Surrogate-model predictions

When Sn on Ga's site next to Ti on Ga's site in wurtzite GaN in P63mc is calculated with ML-estimated HSE, the E_bind for Sn_Ga^+ + Ti_Ga^+ ⇌ (Sn_Ga-Ti_Ga)^2+ (energy released on pairing) is -0.42 eV.